# A fitted model's guesses for real and hypothetical materials

When Sc6PdMg5 in Immm is calculated with ML-DFT-r2SCAN, the energy of formation is -0.18 eV/atom.

We ran ML-r2SCAN+rVV10 on Ag4TiTe4 in I-42m and found that its hole mass is 0.84 m_e.

We ran ML-DFT-r2SCAN on SrLa4Al6O16 in Pm and found that its bulk modulus is 193 GPa.

When barium substituting for cesium in Cs2Pb2Se3 in I2_13 (under the most favorable growth conditions for the defect) is calculated with ML-r2SCAN with HSE06 band edges (remark: further charges may be stable), the formation energy with Fermi level in mid gap is 0.42 eV.